# Machine-learning estimates for known or invented materials

Formula & Symmetry & Case & Theory & Remark & Result \\
\hline
Ge₀.₄₄Si₀.₄₅Se₀.₁₁ glass & - & - & ML-r2SCAN+rVV10 & a learned potential made the glass & formation energy 0.10 eV/atom \\
CaScHf₃Ga₅ (100) surface & C2/m, No. 12 & - & ML-DFT-r2SCAN & - & surface energy 1.00 J/m² \\
Hf2UNi4As4 & Pm & - & ML-DFT-r2SCAN & - & plasma frequency 1.19 eV \\
Sr₂MgTeO₆ & C2/m, No. 12 & La_Sr defect, in the growth that favours it most & ML-r2SCAN with HSE06 band edges & further charges may be stable & formation energy with Fermi level in mid gap -0.36 eV \\
Rb₃HClF & P2₁/m, No. 11 & - & ML-r2SCAN+rVV10 & - & mean electron mass 0.75 electron masses \\
In₂TeS₅ & Cm, No. 8 & - & ML-evGW0 & - & predicted band gap 1.89 eV \\
AlP₂ & P4₃2₁2, No. 96 & V_P defect & ML-r2SCAN with HSE06 band edges & further charges may be stable & transition level above valence band (+1/0) 1.07 eV \\
ZnSe(001) covered by Ru₂Si & - & - & ML-DFT-r2SCAN & - & interface energy 1.41 J/m² \\
SrZr₀.₅Hf₀.₅O₃/LaScO₃ heterostructure, (001) orientation, at the in-plane lattice constant of CaHfO₃ & - & - & an ML model of a dielectric-dependent hybrid + SOC & this method failed a lab check & electron barrier from the first layer into the second 0.63 eV \\
CdIr2Se4 & C2/m & neutral Se vacancy, Se-rich & ML-DFT-r2SCAN & - & defect formation energy 2.17 eV \\
stack with a mixed oxide of promethium (75%) and holmium (25%) between amorphous SiO₂ and amorphous HfO₂ & - & - & ML-DFT-r2SCAN & a learned potential made the glass; this method failed a lab check; the HfO2 is largely crystalline & threshold shift -0.502 V \\
Pt(111) (Fm3̄m) on an Ag₃NbSe₄(110) (P4̄3m) substrate & - & - & ML-r2SCAN+rVV10 with HSE06 band edges & this method failed a lab check & electron barrier 1.18 eV \\
palladium (Pd) & Fm3̄m, No. 225 & In as a dilute alloying solute & ML-DFT-r2SCAN & - & heat of solution from its element -2.00 eV \\
BaHfN₂(001) (P4/nmm)/SrZrO₃(100) (Pm3̄m) interface, lattice match 3 & - & - & ML-r2SCAN+rVV10 & this method failed a lab check & work of separation 2.60 J/m² \\
Nd₃Sb₅O₁₂ & I4̄3m, No. 217 & V_Nd defect, in the growth that favours it most & ML-r2SCAN with HSE06 band edges & further charges may be stable & formation energy with Fermi level in mid gap 1.70 eV \\
SiMoO₄ (101̄) surface & P2/c, No. 13 & - & ML-DFT-r2SCAN & - & surface energy 1.28 J/m² \\
Au on SiGe(001) & - & - & ML-r2SCAN with HSE06 band edges & this method failed a lab check & electron barrier 0.81 eV \\
Ba₂LaBiN₆ & R3̄, No. 148 & - & ML-DFT-r2SCAN & - & electronic permittivity 9.1 \\
amorphous Si44La32Y24 oxynitride with 38% N & - & - & ML-DFT-r2SCAN & a learned potential made the glass & static dielectric constant 17.2 \\
Rh(110) (Fm3̄m) on a Zr₃GeO₈(101) (I4̄2m) substrate & - & - & ML-r2SCAN+rVV10 with HSE06 band edges & this method failed a lab check & electron barrier 2.39 eV \\
As₀.₃₈Se₀.₁₉S₀.₄₃ glass & - & - & ML-r2SCAN+rVV10 & a learned potential made the glass & Young's modulus 14.4 GPa \\
strontium gallate (SrGa₂O₄) & P2₁/c, No. 14 & Mg_Ga defect & ML-r2SCAN with HSE06 band edges & further charges may be stable & transition level above valence band (0/-1) 1.53 eV \\
YMo2N5 & Pbcn & Nd on Mo's site, in the growth that favours it most & ML-r2SCAN with HSE06 band edges & further charges may be stable & formation energy with Fermi level in mid gap 4.82 eV \\
C₁₂H₂Ba₈N₂S₄ & P2₁/c, No. 14 & - & ML-r2SCAN+rVV10 & - & energy of formation -0.89 eV per atom \\